compound  symmetry  functional  result
Ca2HfSe4  #55  ML-r²SCAN+rVV10  valence-band hole effective mass 0.66 m₀
Hf3ZnGa2SeN6  P-1  ML-r²SCAN, averaged at 300 K, over all directions  avg. m_h* 0.86 m₀
KSn2MoCl8  Pnma  ML-r²SCAN+U+rVV10  valence-band hole effective mass 2.50 m₀
MgBr2·6H2O  #12  ML-r²SCAN+rVV10  valence-band hole effective mass 3.6 m₀
YCuThTe4  Cm  ML-DFT-r2SCAN  valence-band hole effective mass 0.58 m₀
KHTe  #38  ML-r²SCAN+rVV10  valence-band hole effective mass 0.80 m₀
Sr3ZnNb2O9 (strontium zinc niobate)  #164  ML-DFT-r2SCAN  valence-band hole effective mass 1.58 m₀
Sn14H7N4O12Rb  P-1  ML-r²SCAN+rVV10  valence-band hole effective mass 3.5 m₀
Cs2RbRuF6  #225  ML-DFT-r2SCAN  valence-band hole effective mass 35 m₀
Gd2MgZrO6  #62  ML-DFT-r2SCAN  valence-band hole effective mass 2.83 m₀
BaSrPd4O8  P1  ML-r²SCAN+U  valence-band hole effective mass 6.2 m₀
LiGaMo4O8  F-43m  ML-DFT-r2SCAN  valence-band hole effective mass 5.0 m₀
Zn2In3TiS8  R-3m  ML-DFT-r2SCAN  valence-band hole effective mass 5.9 m₀
Mg3TaInFeAuO10  Cm  ML-DFT-r2SCAN  valence-band hole effective mass 3.4 m₀
CaMg2Ti2O7  #44  ML-DFT-r2SCAN  valence-band hole effective mass 2.00 m₀
C15H11NO4S  #2  ML-r²SCAN+rVV10  valence-band hole effective mass 8.9 m₀
Sr2ZnZrSe5  Cmc21  ML-r²SCAN+rVV10  valence-band hole effective mass 0.87 m₀
Ra2MnMoO6  #1  ML-r²SCAN+U  valence-band hole effective mass 4.1 m₀
Rb9NaCu2O6  C2/m  ML-DFT-r2SCAN  valence-band hole effective mass 14.7 m₀
RbLuF4  #14  ML-DFT-r2SCAN  valence-band hole effective mass 16.0 m₀
Na5InTe5W3Se4  #2  ML-HSE06 with spin-orbit coupling where it matters, averaged at 300 K, over all directions  average effective mass of holes with the HSE06 hybrid functional 1.06 m₀
Zn8Te5Ir3Se6  P2/m  ML-r²SCAN+rVV10  valence-band hole effective mass 0.79 m₀
CdH7C2O5  P-1  ML-r²SCAN+rVV10  valence-band hole effective mass 6.3 m₀
Be3PPt12AuS16  #14  ML-DFT-r2SCAN  valence-band hole effective mass 1.18 m₀
Fr2SbCl5  #107  ML-r²SCAN+rVV10  valence-band hole effective mass 2.82 m₀
C14H15PO7  #4  ML-r²SCAN+rVV10  valence-band hole effective mass 10.4 m₀
PbTeF6  #15  ML-DFT-r2SCAN  valence-band hole effective mass 2.88 m₀
TlInTeSe4  #25  ML-HSE06 with spin-orbit coupling where it matters, averaged at 300 K, over all directions  average effective mass of holes with the HSE06 hybrid functional 0.61 m₀
Ba2H2FCl  #99  ML-DFT-r2SCAN  valence-band hole effective mass 2.09 m₀
CsIBr2 (cesium dibromoiodide)  #166  ML-r²SCAN+rVV10  valence-band hole effective mass 2.15 m₀
NaBC4N4 (sodium tetracyanoborate)  #215  ML-DFT-r2SCAN  valence-band hole effective mass 11.0 m₀
KAgV2O6  #15  ML-DFT-r2SCAN  valence-band hole effective mass 8.6 m₀